Compound & Symmetry & System & Theory & Remark & Result \\
\hline
P-3m1 NiTe2(0001) on I-42m Ag2BaGeS4(110) & - & - & ML-r2SCAN+rVV10 with HSE06 band edges & this method failed a lab check & Schottky barrier to the conduction band 1.36 eV \\
La$_4$Pt$_2$Sn$_5$ & P2/m & - & ML-r2SCAN & - & bare plasma frequency ω$_{pl}$ 3.26 eV \\
K2Hf(SO4)2·2H2O & P-1 & - & ML-r2SCAN+U and HSE06 & - & ε$_s$ 7.2 \\
interface between CuZn(110) and fluorite-type SrF$_2$(111) & - & - & ML-r2SCAN+rVV10 with HSE06 band edges & - & Schottky barrier to the conduction band 3.59 eV \\
Cd$_2$Zr$_3$O$_8$ & C2/m & - & ML-r2SCAN & - & electron effective mass 0.54 m0 \\
Sr$_{0.5}$Pb$_{0.5}$SnO$_3$/CaSnO$_3$ interface on KTaO$_3$(001) & - & - & an ML model of a dielectric-dependent hybrid+SOC & this method failed a lab check & E$_v$(Sr$_{0.5}$Pb$_{0.5}$SnO$_3$) - E$_v$(CaSnO$_3$) 1.30 eV \\
Sc$_3$In$_3$Si$_{20}$Ni$_3$W & I4mm & - & ML-r2SCAN & - & formation energy per atom -0.15 eV/atom \\
K$_3$SbSe$_4$ (potassium tetraselenoantimonate) & I-43m & (310) surface plane & ML-r2SCAN+rVV10 & - & IP 4.63 eV \\
Ge–Sb glass (85 at.% Ge and 15 at.% Sb) & - & - & ML-HSE06 & a learned potential made the glass & predicted E$_{gap}$ (excl. tail states) 1.42 eV \\
KLiZnSnTe$_4$ & I-4 & - & ML-HSE06 & - & predicted band gap 1.39 eV \\
RbYS2 & R-3m & Cl on S's site, in the growth that favours it most & ML-r2SCAN+rVV10 with HSE06 band edges & further charges may be stable & formation energy with the Fermi level at midgap -0.47 eV \\
Ag3SbS3 & P212121 & Ag on Sb's site & ML-r2SCAN with HSE06 band edges & further charges may be stable & (0/-) defect level above the top of the valence band 0.57 eV \\
Sn & I4/mmm & dilute Ag solute & ML-r2SCAN & - & solution energy relative to the elemental solute 0.42 eV \\
Mo$_2$C/CdS(0001) metal-semiconductor junction & - & - & ML-r2SCAN & - & interfacial energy per unit area (γ$_{int}$) 1.07 J m⁻² \\
SrRhSi & P4/nmm & (110) surface plane & ML-r2SCAN & - & work function φ 2.99 eV \\
Nb$_5$Se$_2$S$_2$ & C2/m & (11-1) surface plane & ML-RPBE & - & adsorption energy of atomic nitrogen at the GGA-RPBE level -0.35 eV \\
RhSi/β-Ga$_2$O$_3$(100) metal-semiconductor junction & - & - & ML-r2SCAN with HSE06 band edges & this method failed a lab check & Schottky barrier to the conduction band 0.43 eV \\
GaPSe2S2 & P1 & - & ML-r2SCAN+rVV10 & - & isotopically pure average lattice thermal conductivity at room temperature (r2SCAN, BTE) 5.5 W/(m K) \\
film of crystalline W$_3$AlN$_4$ on Al$_2$O$_3$ & - & - & ML-r2SCAN & a learned potential made the glass; this method failed a lab check & gate electrode EWF 4.26 eV \\
As$_4$Te$_3$S$_3$ & R3m & V$_{Te}$, at the defect's most favorable μ limit & ML-r2SCAN+rVV10 with HSE06 band edges & further charges may be stable & formation energy with the Fermi level at midgap 0.90 eV \\
C$_3$H$_4$N$_6$O$_2$ & P2$_1$/c & (100) surface plane & ML-r2SCAN & - & specific surface energy 0.11 J m⁻² \\
SmIrGa & P-62m & - & ML-r2SCAN & - & bare plasma frequency ω$_{pl}$ 3.31 eV \\
Ga$_3$PO$_7$(11-20) contacted by Nb(100) & - & - & ML-r2SCAN+rVV10 with HSE06 band edges & this method failed a lab check & Schottky barrier to the conduction band 0.95 eV \\
K$_8$Mg$_3$CdHg$_8$S$_{16}$ & Pbcn & 300 K & ML-r2SCAN+rVV10 & - & isotopically pure lattice thermal conductivity 0.53 W/(m K) \\
K6ZnO4 & P63mc & (21-30) surface & ML-r2SCAN & - & specific surface energy 0.37 J m⁻² \\
CaSn$_2$O$_3$ & C2/c & V$_{O}$ & ML-DD-RSH-CAM & further charges may be stable & (+/0) defect level above the top of the valence band 0.77 eV \\
ZrGe$_2$/Ge(111) metal-semiconductor junction & - & - & ML-r2SCAN & - & interfacial energy per unit area (γ$_{int}$) 0.99 J m⁻² \\
Sn$_6$H$_6$CeNO$_8$Te & P-1 & - & ML-r2SCAN+rVV10 & - & predicted band gap 0.42 eV \\
MgWSi & Pnma & (210) surface plane & ML-r2SCAN & - & ΔE_OH* (r2SCAN) -1.56 eV \\
Mg$_{0.1875}$Cd$_{0.0625}$Zn$_{0.75}$O/In$_{0.1875}$Al$_{0.125}$Ga$_{0.6875}$N interface on AlN(0001) & - & - & ML-HSE06+SOC & this method failed a lab check & E$_c$(In$_{0.1875}$Al$_{0.125}$Ga$_{0.6875}$N) - E$_c$(Mg$_{0.1875}$Cd$_{0.0625}$Zn$_{0.75}$O) -0.09 eV \\
Cs$_2$RbGaO$_3$ & C2/m & - & ML-r2SCAN & - & hole eff. mass 11.5 m0 \\
BiNbO$_4$ (bismuth orthoniobate) & P2/c & N$_{O}$, at the defect's most favorable μ limit & ML-r2SCAN with HSE06 band edges & further charges may be stable & formation energy with the Fermi level at midgap 2.36 eV \\